# Predictions of a model fitted to DFT for real and hypothetical materials (not first-principles results)

When the (0001) surface of Cs2RbAg3Bi2 [R-3m] is calculated with ML-r2SCAN+rVV10, the ionization potential is 2.77 eV. We ran ML-r2SCAN+rVV10 with HSE06 band edges on In on the Cd site (In_Cd) in Cd₆InAgTe₄SeS₃ [P1̄] (growth conditions most conducive to defect formation) (remark: further charges may be stable) and found that its formation energy with Fermi level in mid gap is 0.04 eV. We ran ML-r2SCAN on CaAu₃Ge [P4/nmm] and found that its predicted band gap is 0.00 eV. When Ca₂ZnW₅N₂O₁₉ [P1] is calculated with ML-r2SCAN+U (remark: without LO-TO splitting), the highest zone-center phonon frequency is 1199 cm⁻¹. We ran ML-RPBE on the (10-10) surface of Nb3PTe3 [P63/m] and found that its adsorption energy of C by RPBE is 2.66 eV. When the Zn interstitial (Znᵢ) in SnS₂ [R3̄m] (growth conditions most conducive to defect formation) is calculated with ML-r2SCAN+rVV10 with HSE06 band edges (remark: further charges may be stable), the formation energy with Fermi level in mid gap is -0.07 eV. When the CaLaCu₃Si₅(021) surface [Ibam] is calculated with ML-r2SCAN, the work function is 3.91 eV. When the SrAl₂O₄(010) surface [Pm] (from the bulk band edges) is calculated with ML-r2SCAN, the ionization potential is 6.72 eV. We ran ML-r2SCAN on WIrPt amorphous alloy (atomic ratio W:Ir:Pt = 57:34:9) (remark: a learned potential made the glass) and found that its formation energy is 0.09 eV/atom. We ran ML-r2SCAN on Bi16VMn15O56 [P-1] and found that its predicted band gap is 0.56 eV. When AgAu₂Ga [P6₃/mmc] is calculated with ML-PBEsol + spin-orbit coupling, the resistivity at 300 K is 11.0 μΩ cm. When the Zr₂TiN₄(001) surface [Pnma] is calculated with ML-r2SCAN, the ionization potential is 5.59 eV. When Sc₆Cu₂Mo₄C₅ [P6₃/mmc] is calculated with ML-r2SCAN, the shear modulus is 75 GPa. When a-GeTeS (atomic ratio Ge:Te:S = 27:30:43) is calculated with ML-r2SCAN+rVV10 (remark: a learned potential made the glass), the Young's modulus is 17.5 GPa. We ran ML-r2SCAN+U on the Cl₂NaMnO₄(102̄) surface [P2₁/m] and found that its surface energy is 0.17 J/m². We ran ML-r2SCAN with HSE06 band edges on Sc₅Sn₃ on a Cd₂SeTe(001) substrate (remark: this method failed a lab check) and found that its electron barrier is -0.21 eV. We ran ML-r2SCAN and r2SCAN+rVV10 on CsScS2 [R-3m] and found that its electronic permittivity is 5.32. We ran ML-HSE06 on Sc2CuO5 [P1] and found that its electronic permittivity is 6.70. When NaPu(SeO₃)₂ [Pmc2₁] is calculated with ML-r2SCAN, the mean electron effective mass is 20.7 electron masses. We ran ML-r2SCAN+rVV10 with HSE06 band edges on Sn-site In (In_Sn) in stannite Ag₂CdSnS₄ (remark: further charges may be stable) and found that its transition level above valence band (0/-1) is 0.10 eV. We ran ML-r2SCAN on a neutral O vacancy defect (Va_O) in V₂Ge₇PbO₁₇ [P1̄] (in the oxygen-rich limit) and found that its formation energy is 3.51 eV. We ran ML-HSE06 on Ta₂Te₂Se [C2/m] and found that its predicted band gap is 0.00 eV. When La3Bi3GaSe8 [R-3m] is calculated with ML-HSE06, the predicted band gap is 0.00 eV. When a-HfO₂ with an Ir₃V metal gate, interfacial oxygen 4.5 nm⁻² is calculated with ML-r2SCAN (remark: a learned potential made the glass; this method failed a lab check), the effective work function is 5.07 eV.